Machine-learning estimates for possibly hypothetical materials (not first-principles results):

formula & symmetry & system & theory & remark & result \\
\hline
glassy Sc0.55Si0.45Ox & - & - & ML-r2SCAN & a learned potential made the glass & ΔE_form -3.3 eV atom⁻¹ \\
Sr5Al6O14 (strontium aluminum oxide) & P21/c & Al antisite on the Sr site & ML-HSE06 & further charges may be stable & donor level (0/+) above E_v 4.4 eV \\
CaSiTeO6 & P6322 & (10-10) surface & ML-r2SCAN & - & E_surf 1.3 J/m² \\
SrxPb1−xTiO3 (x = 0.5)/YGaO3 heterojunction grown on Ba0.5Pb0.5TiO3(001) & - & - & an ML model of a dielectric-dependent hybrid + spin-orbit coupling & this method failed a lab check & conduction band offset ΔE_c (positive if lower in Sr0.5Pb0.5TiO3) 2.0 eV \\
shandite-type Co3InSnS2 & - & S-site N, at the allowed chemical potentials that minimize its formation energy & ML-r²SCAN with HSE06 band edges & further charges may be stable & formation energy (E_F = E_g/2) 1.9 eV \\
CuMn2WN4 (copper manganese tungsten nitride) & I-4 & (210) slab & ML-r2SCAN & - & E_surf 1.5 J/m² \\
Ni(111) on Ta3N5(110) (pseudobrookite structure) & - & - & ML-r²SCAN+rVV10 with HSE06 band edges & - & n-type SBH 0.5 eV \\
La-Hf-Co compound LaHfCo & P4/nmm & - & ML-r2SCAN & - & bulk modulus B 76 GPa \\
LiYSe2 (lithium yttrium selenide) & R-3m & (10-11) slab & ML-r²SCAN+rVV10 & - & E_surf 0.6 J/m² \\
C10H8N4 & P-1 & - & ML-r²SCAN+rVV10 & - & mean κ_lat at 300 K with no phonon–isotope scattering (r2SCAN phonon BTE) 2.5 W/m·K \\
Li2MgCl4 (lithium magnesium chloride) & P4122 & - & ML-r²SCAN+rVV10 & - & hole effective mass m_h* 4 m_0 \\
Cd2ZnSe3 (cadmium zinc selenide) & Cc & (010) slab & ML-r²SCAN+rVV10 & - & valence band maximum below the vacuum level 6.0 eV \\
ZnSr4Se5 & I-4 & - & ML-r2SCAN & - & electronic dielectric permittivity ε_el (r2SCAN meta-GGA) 4.8 \\
KCaBiCl6 (potassium calcium bismuth chloride) & P-31c & - & ML-HSE06 & - & estimated band gap E_g 5.3 eV \\
interface between TaC and ZnTe(001) & - & - & ML-r²SCAN with HSE06 band edges & this method failed a lab check & n-type SBH 1.1 eV \\
largely disordered Au3Al on an a-Al2O3 substrate, with 7 interfacial O atoms per nm² & - & - & ML-r2SCAN & a learned potential made the glass & unrelaxed work of adhesion 3.8 J/m² \\
CsSm(CO3)2 & C2/c & Sm-site Mg & ML-HSE06 & further charges may be stable; 4f levels left out & acceptor level (−/0) above E_v 1.0 eV \\
Ag3TeS2 & P-3m1 & (0001) slab & ML-r²SCAN+rVV10 & - & electron work function 5.3 eV \\
amorphous S83Sr17 oxide & - & - & ML-HSE06 & a learned potential made the glass & estimated electronic band gap taking tail states into account 5.4 eV \\
CaNiSi (calcium nickel silicide) & Pnma & paired Ni-on-Si and Si-on-Ni antisites, charge: 0 & ML-r2SCAN & - & ΔE for site exchange of a nearby atom pair 1.7 eV \\
As2SeS2 & R-3m & - & ML-r²SCAN+rVV10 & - & hole effective mass m_h* 0.6 m_0 \\
amorphous Ta40Zr37Si23 oxide & - & - & ML-r2SCAN & a learned potential made the glass & zero-frequency dielectric constant 15 \\
Ta-Nb-Mn compound TaNb3Mn8 & Immm & - & ML-r2SCAN & - & plasma frequency 1.7 eV \\
BaTi2O5 & Pnma & N on O's site & ML-r²SCAN with HSE06 band edges & further charges may be stable & acceptor level (−/0) above E_v 2.0 eV \\
PuCoGa & P-62m & neutral Co vacancy, Co-rich & ML-r2SCAN & - & E_f 0.8 eV \\
interface between Fe5Si3 and diamond(110) & - & - & ML-r²SCAN with HSE06 band edges & this method failed a lab check & n-type SBH 4.3 eV \\
Ta2CuGe2 (tantalum copper germanide) & C2/m & (100) slab & ML-r2SCAN & - & electron work function 4.6 eV \\
SrIr2B2 (strontium iridium boride) & I4/mmm & - & ML-r2SCAN & - & electrical resistivity at 300 K 22 uOhm cm \\
Pt3Tc on an a-ZrO2 substrate, with 4.5 interfacial O atoms per nm² & - & - & ML-r2SCAN & a learned potential made the glass & unrelaxed work of adhesion 2.7 J/m² \\
Sc2Co4TeAsO12 & I41/a & - & ML-r²SCAN+U & - & estimated band gap E_g 2.1 eV \\
Ti-Be-Ni compound TiBe9Ni2 & P-1 & - & ML-r2SCAN & - & plasma frequency 3.3 eV \\
Y-Pt-Ga compound Y2PtGa10 & I4/mmm & - & ML-r2SCAN & - & plasma frequency 3.8 eV \\